Estimates for ideal, clean interfaces

- hexagonal WC(10-10) on an orthorhombic Ta3N5(023) substrate: surrogate r2SCAN+rVV10 (remark: this method failed a lab check: work of separation) work of interfacial separation 2.2 J/m²
- orthorhombic Y4C5(010) on a tetragonal HgCdTe2(100) [zincblende (110)] substrate: surrogate r2SCAN+rVV10 (remark: this method failed a lab check: work of separation) work of interfacial separation 1.7 J/m²
- fcc Pb(111) on a rhombohedral CuAlO2(01-12) substrate: surrogate r2SCAN+rVV10 (remark: this method failed a lab check: work of separation) work of interfacial separation 0.6 J/m²
- HfSi2(111) covered by CuPd(110): surrogate r2SCAN+rVV10 (remark: this method has passed no lab check, and failed one on pairs that react) work of separation (WoS) 3.7 J/m²
- fcc Pt(100) on a hexagonal Nb2GaC(0001) substrate: surrogate r2SCAN+rVV10 work of interfacial separation 6.7 J/m²
- orthorhombic Nb2C(100) on a rhombohedral NiS(11-20) substrate: surrogate r2SCAN+rVV10 work of interfacial separation 3 J/m²
- rhombohedral Sr2NI(0001) on a trigonal AgScSe2(10-10) substrate: surrogate r2SCAN+rVV10 work of interfacial separation 1 J/m²
- hexagonal Pd2Ge(11-21) on a hexagonal MoN(11-20) substrate: surrogate r2SCAN+rVV10 work of interfacial separation 2.7 J/m²
- cubic Ir(100) on a CsCl-type PrHg(111) substrate: surrogate r2SCAN+rVV10 work of interfacial separation 4.1 J/m²
- α-MoB(001) on a cubic TaN(100) substrate: surrogate r2SCAN+rVV10 work of interfacial separation 4.6 J/m²
- cubic TiC(100) on a cubic CoGa(110) substrate: surrogate r2SCAN+rVV10 work of interfacial separation 2.4 J/m²
- hexagonal TiB2(0001) on an orthorhombic AlInN2(100) [wurtzite (11-20)] substrate: surrogate r2SCAN+rVV10 (remark: this method failed a lab check: work of separation) work of interfacial separation 4.1 J/m²
- rock-salt TbTe(100) on a trigonal MgCl2(0001) substrate: surrogate r2SCAN+rVV10 (remark: this method failed a lab check: work of separation) work of interfacial separation 0.3 J/m²
- P-3m1 Ta2C(0001) on Pnma Bi2S3(100): surrogate r2SCAN+rVV10 (remark: this method failed a lab check: work of separation) work of interfacial separation 2.7 J/m²
- Cmcm BaPd(010) on Pm-3m YB6(110): surrogate r2SCAN+rVV10 work of interfacial separation 2.1 J/m²
- rhombohedral CdCl2(0001) on a rhombohedral RbHoS2(0001) substrate: surrogate r2SCAN+rVV10 work of interfacial separation 0.2 J/m²
- HfSi(111) covered by Au(001): surrogate r2SCAN+rVV10 (remark: this method has passed no lab check, and failed one on pairs that react) work of separation (WoS) 3 J/m²
- tetragonal Nb4O5(100) on an orthorhombic Ta5B6(010) substrate: surrogate r2SCAN+rVV10 work of interfacial separation 3.9 J/m²
- tetragonal Zr5Te4(110) on a cubic SrHg(100) substrate: surrogate r2SCAN+rVV10 work of interfacial separation 1.1 J/m²
- P63/mcm Zr5Al3C(0001) on P63/mmc Tc(0001): surrogate r2SCAN+rVV10 work of interfacial separation 4.2 J/m²
- P42/mnm MoO2(100) on P63/mmc BaNiO3(10-10): surrogate r2SCAN+rVV10 (remark: this method failed a lab check: work of separation) work of interfacial separation 0.5 J/m²
- cubic CoAl(110) on an orthorhombic InS(010) substrate: surrogate r2SCAN+rVV10 (remark: this method failed a lab check: work of separation) work of interfacial separation 2.1 J/m²
- P63/mmc MnBi(10-10) on I4/mmm TaNi2(112): surrogate r2SCAN+rVV10 work of interfacial separation 2.5 J/m²
- L10 NbIr(110) on an orthorhombic SrSnO3(010) substrate: surrogate r2SCAN+rVV10 (remark: this method failed a lab check: work of separation) work of interfacial separation 3.6 J/m²
- P-6m2 ZrTe(10-11) on Pnma BaBr2(100): surrogate r2SCAN+rVV10 (remark: this method failed a lab check: work of separation) work of interfacial separation 0.9 J/m²
- fcc Rh(111) on a tetragonal YSi2(103) substrate: surrogate r2SCAN+rVV10 work of interfacial separation 4 J/m²
- orthorhombic NbB(111) on a cubic LuS(100) substrate: surrogate r2SCAN+rVV10 work of interfacial separation 2.7 J/m²
- hexagonal MoC(10-10) on a cubic ScPd3(111) substrate: surrogate r2SCAN+rVV10 work of interfacial separation 3.9 J/m²
- cubic NbO(110) on an orthorhombic Cu3Sn(100) substrate: surrogate r2SCAN+rVV10 work of interfacial separation 1.5 J/m²
- hexagonal LaZn5(11-21) on an orthorhombic Ca2SnO4(010) substrate: surrogate r2SCAN+rVV10 (remark: this method failed a lab check: work of separation) work of interfacial separation 2 J/m²
- β-Ta2N(0001) on a hexagonal NbSi2(0001) substrate: surrogate r2SCAN+rVV10 work of interfacial separation 5.1 J/m²
- Pm-3m Ti3InN(100) on Fm-3m SnF3(100): surrogate r2SCAN+rVV10 (remark: this method failed a lab check: work of separation) work of interfacial separation 3.2 J/m²